Machine-learning estimates, not calculations

- zinc-blende CdTe, complex of Be on the Cd sublattice and substitutional Y on the Cd site at nearest-neighbour separation: ML-HSE06 charge-conserving binding energy for Be_Cd(0) + Y_Cd(+1) → Be_Cd–Y_Cd(+1) 0.11 eV
- α-quartz SiO2 [P3221], nearest-neighbor pair of B in place of one Si atom and As at an O site: surrogate HSE06 binding energy (positive if they attract) (between neutral defects) 3.8 eV
- 4H-SiC, Cu_Si substitution next to Ti in place of one Si atom: estimated HSE06 (remark: shallow levels aren't counted) -1/-2 transition level relative to the CBM (downward) 1.73 eV
- diamond-cubic Ge [Fd-3m], Br on Ge's site next to Sb on Ge's site: surrogate HSE06 binding energy at E_F = the valence band's top -0.09 eV
- α-Al2O3, nearest-neighbor pair of a Mn_i interstitial and a H interstitial: ML-predicted HSE06 energy released by the reaction H_i(+1) + Mn_i(+1) → H_i–Mn_i(+2) 0.21 eV
- SiGe, ordered as zinc blende (the real alloy is random), Ga on Si's site next to H on Ge's site: ML-estimated HSE06 binding energy of the pair in charge state -2 0.19 eV
- monoclinic HfO2 [P21/c], C replacing a Hf atom next to In at a Hf site: surrogate HSE06 (remark: shallow levels aren't counted) transition level above valence band (-1/-3) 4.39 eV
- monoclinic ZrO2, +3 state of Al(i): ML-r2SCAN migration barrier 2.22 eV
- bixbyite Sc2O3, Zn substituting for Sc adjacent to substitutional N on the O site: surrogate HSE06 (remark: shallow levels aren't counted) ε(+1/0) − E_V 2.38 eV
- monoclinic Ga2O3, 1NN complex of the Cl interstitial with substitutional Si on the Ga site: surrogate HSE06 binding energy (positive if they attract) (between neutral defects) 1.04 eV
- BN, Co_int, q = 0, hexagonal: ML-r2SCAN migration barrier 0.16 eV
- wurtzite AlN [P63mc], W_Al substitution beside antimony replacing an aluminum atom: ML-HSE06 binding energy (positive if they attract) (Sb_Al(+2) + W_Al(+1) → Sb_Al–W_Al(+3)) -0.77 eV
- rutile SnO2, complex of lanthanum substituting for tin and an extra, interstitial tin atom: ML-HSE06 (remark: shallow levels aren't counted) thermodynamic +3/+1 level above the valence band 2.51 eV
- hexagonal GaN, nearest-neighbour configuration of H at an interstitial site and a single Ga interstitial: ML-HSE06 charge-conserving binding energy for Ga_i(+1) + H_i(+1) → Ga_i–H_i(+2) 1.2 eV
- wurtzite BeO, nearest-neighbour configuration of one Cr atom in an interstitial position and interstitial Co: surrogate HSE06 (remark: shallow levels aren't counted) ε(0/-1) − E_V 7.54 eV
- InGaZnO4 [P2/m], Si substituting for Ga as a nearest neighbour of substitutional Cd on the In site, an ordered alloy: surrogate HSE06 complex binding energy, Cd_In(0) + Si_Ga(+1) → Cd_In–Si_Ga(+1) 0.18 eV
- bixbyite In2O3, single Sc atom replacing In immediately neighbouring the F_O substitutional defect: estimated HSE06 binding energy of the neutral pair 0.12 eV
- zinc-blende GaAs, O_As-Zr_Ga pair: estimated HSE06 complex binding energy, O_As(-1) + Zr_Ga(+1) → O_As–Zr_Ga(0) 1.18 eV
- anatase TiO2, Ge at a site normally held by Ti in the first coordination shell of N occupying one O site: surrogate HSE06 binding energy (positive if they attract) (Ge_Ti(0) + N_O(+5) → Ge_Ti–N_O(+5)) 0.56 eV
- rock-salt MgO, N on O's site next to interstitial Fe: ML-HSE06 neutral complex dissociation energy 3.46 eV
- AlAs [F-43m], S_i(+2), zinc-blende: ML-r2SCAN migration barrier 1.21 eV
- HfZrO4 [Pc], Li interstitial next to a Li atom at an interstitial site, an ordered alloy: surrogate HSE06 binding energy evaluated at mid-gap -0.07 eV
- hexagonal La2O3, Sn on La's site next to Zr on La's site: surrogate HSE06 (remark: shallow levels aren't counted) -2/-4 level, VBM-referenced 4.93 eV
- zircon-type ZrSiO4, nearest-neighbor pair of Ti substituting for Si and substitutional In on the Si sublattice: ML-predicted HSE06 neutral-state association energy 0.12 eV
- Si3N4, N-site Se with an adjacent N vacancy, q = +2, β-phase: surrogate r2SCAN long-range migration barrier 5.07 eV
- tungstenite (WS2) [P63/mmc], single I atom replacing S paired with the C-on-S substitution at nearest-neighbour distance: ML-HSE06 (remark: shallow levels aren't counted) E(0/-1) − E_VBM 0.91 eV
- diamond cubic Si [Fd-3m], complex of Ag on the Si site and a Pd atom occupying a Si site: estimated HSE06 binding energy when E_F lies at mid-gap 1.58 eV
- tetragonal SrTiO3, Cl atom occupying an O site paired with In on the Ti site: surrogate HSE06 association energy for Cl_O(+1) + In_Ti(-1) + h⁺ → Cl_O–In_Ti(+1) 0.18 eV
- rhombohedral perovskite LaAlO3, one Ta atom in place of a host Al atom adjacent to interstitial H: ML-estimated HSE06 complex binding energy for total charge +1 1.31 eV
- rutile GeO2, Ge_O substitutional defect as a nearest neighbour of C occupying one O site: ML-predicted HSE06 (remark: shallow levels aren't counted) energy of the -1/-2 transition above the valence band top 3.48 eV
- zinc-blende InP, Ni_i interstitial next to a P atom at an interstitial site: ML-HSE06 binding energy (positive if they attract) (Ni_i(+1) + P_i(+1) → Ni_i–P_i(+2)) 0.27 eV
- C [Fd-3m], nearest-neighbour pair of the P_C substitutional defect and F at an interstitial site: ML-estimated HSE06 binding energy of the neutral pair 5.78 eV